Estimated by a model fitted to DFT

| Formula | Functional | Remark | Work of separation (WoS) [J/m2] |
|---|---|---|---|
| fluorite-type PrH2(111) on top of orthorhombic Sr2PdO3(101) | ML-r²SCAN+rVV10 | this method failed a lab check: work of separation | 1 |
| Cm AlGa3N4(010) [wurtzite (11-20)] on Pbca HfO2(010) | ML-r²SCAN+rVV10 | - | 4.1 |